Surrogate-model predictions

Task: estimate the surrogate r2SCAN+rVV10 result for P4/mmm CuAu(110) on Pm-3m PaIr3(100).
Answer: interfacial work of separation 3.41 J m⁻²

Q: What does surrogate r2SCAN+rVV10 give for a LaMg₃(100) [Fm3̄m]/YMg(110) [Pm3̄m] junction?
A: The interfacial work of separation is 1.54 J m⁻².

Task: estimate the surrogate r2SCAN+rVV10 result for P-3m1 Ag2F(01-11) on P-4m2 AlGaAs2(100) [zincblende (110)] (remark: this method failed a lab check: work of separation).
Answer: interfacial work of separation 1.47 J m⁻²

Q: What does surrogate r2SCAN+rVV10 give for P6/mmm YGa2(0001) on P-1 CaGe2O5(10-1) (remark: this method failed a lab check: work of separation)?
A: The interfacial work of separation is 3.26 J m⁻².

Q: What does surrogate r2SCAN+rVV10 give for a CaAg(010) [Cmcm]/La₂O₃(011̄1) [P3̄m1] junction (remark: this method failed a lab check: work of separation)?
A: The interfacial work of separation is 0.89 J m⁻².

Q: What does surrogate r2SCAN+rVV10 give for a FeNi(101) [P4/mmm]/MoS₂(0001) [R3m] junction (remark: this method failed a lab check: work of separation)?
A: The interfacial work of separation is 1.25 J m⁻².

Task: estimate the surrogate r2SCAN+rVV10 result for a Mo₃Ga(110) [Pm3̄n]/Na₂Se(110) [Fm3̄m] junction (remark: this method failed a lab check: work of separation).
Answer: interfacial work of separation 1.64 J m⁻²

Task: estimate the surrogate r2SCAN+rVV10 result for a Be(101̄0) [P6₃/mmc]/MgTe(101̄0) [P6₃mc] junction (remark: this method failed a lab check: work of separation).
Answer: interfacial work of separation 0.89 J m⁻²